{"compound": "orthorhombic Zn2BaO3", "space_group": "Immm, No. 71", "method": "ML-r²SCAN", "enthalpy of formation [eV per atom]": -2.00}
{"compound": "SiSeTe", "space_group": "P21/c", "method": "ML-r2SCAN+D4", "enthalpy of formation [eV per atom]": -0.29}
{"compound": "rhombohedral KEuO2", "space_group": "R-3m, No. 166", "method": "ML-r2SCAN+U", "hole mass [m₀]": 2.85}
{"compound": "Sr2ZnCdSn4O12", "space_group": "R3", "method": "ML-HSE", "predicted bandgap energy [eV]": 3.39}
{"compound": "amorphous Sb79Ta13Ti8 oxynitride with 38% N", "method": "an ML model of a learned potential", "density (d) [g/cc]": 5.55}
{"compound": "hexagonal Y3Zr3NiSb2", "space_group": "P-62m, No. 189", "method": "ML-r²SCAN", "enthalpy of formation [eV per atom]": -0.69}
{"compound": "rhombohedral La2TlGeTe2", "space_group": "R-3m, No. 166", "system": "(01-15) surface plane", "method": "ML-r²SCAN", "work function [eV]": 3.74}
{"compound": "crystalline ZrC on top of HfSiO4, with 4.5 O/nm² at the interface", "method": "ML-r²SCAN", "remark": "a learned potential made the glass; this method failed a lab check", "eWF [eV]": 3.85}
{"compound": "amorphous Sb28P28As13Te31", "method": "ML-r2SCAN+rVV10", "remark": "a learned potential made the glass", "mass per unit volume [g/cc]": 5.24}
{"compound": "amorphous Si0.58La0.28Y0.14O1.029N0.507", "method": "an ML model of a learned potential", "density (d) [g/cc]": 4.33}
{"compound": "triclinic C14H15NO", "space_group": "P-1, No. 2", "method": "ML-HSE", "predicted bandgap energy [eV]": 4.02}
{"compound": "cubic BeSn4Bi2Sb2", "space_group": "P-43m, No. 215", "system": "(110) surface plane", "method": "ML-r2SCAN+rVV10", "γ_surf [J m⁻²]": 0.60}
{"compound": "cubic K6CdF8", "space_group": "Fm-3m, No. 225", "method": "ML-HSE", "predicted bandgap energy [eV]": 6.84}
{"compound": "hexagonal SrPd5(0001) on a X1-La2SiO5(010) substrate", "method": "ML-r2SCAN+rVV10", "remark": "this method failed a lab check", "work of separation W_sep [J m⁻²]": 1.14}
{"compound": "tetragonal ScNi2Si2", "space_group": "I4/mmm, No. 139", "method": "ML-GGA-PBEsol", "room-temperature resistivity [μΩ·cm]": 14.6}
{"compound": "monoclinic MgNiPuO6", "space_group": "C2/c, No. 15", "method": "ML-r2SCAN+U", "shear modulus of elasticity [GPa]": 59}
{"compound": "tetragonal Mg3SbP", "space_group": "P4/nmm, No. 129", "method": "ML-r²SCAN", "ε_elec from r2SCAN": 9.3}
{"compound": "Si-terminated V3Si(111)/Re(0001) interface", "method": "ML-r2SCAN+rVV10", "remark": "this method failed a lab check", "work of separation W_sep [J m⁻²]": 4.59}
{"compound": "orthorhombic K2TiO3", "space_group": "Cmcm, No. 63", "system": "Ba on the K site, growth conditions most conducive to defect formation", "method": "ML-r2SCAN with HSE06 band edges", "remark": "further charges may be stable", "defect formation energy E^f for a mid-gap Fermi level [eV]": -1.03}
{"compound": "monoclinic Nb5C2", "space_group": "C2/c, No. 15", "system": "(100) surface plane", "method": "an ML model of the study of adsorption in HSE06 (starting from r2SCAN's structures)", "HSE06 adsorption energy of CO [eV]": -3.42}
{"compound": "orthorhombic Li2GeSe3", "space_group": "Cmc21, No. 36", "method": "ML-r²SCAN", "average electron effective mass [m₀]": 0.72}
{"compound": "monoclinic ZnTiNb2O8", "space_group": "P2, No. 3", "system": "O-site vacancy", "method": "ML-r2SCAN with HSE06 band edges", "remark": "further charges may be stable", "(+/0) level relative to the valence band maximum [eV]": 3.77}
{"compound": "monoclinic SrYTiN3", "space_group": "C2/c, No. 15", "method": "ML-evGW0", "predicted bandgap energy [eV]": 2.85}
{"compound": "trigonal Cs3FeMo2(SO4)6", "space_group": "P-3, No. 147", "method": "ML-r2SCAN+U", "average electron effective mass [m₀]": 20.9}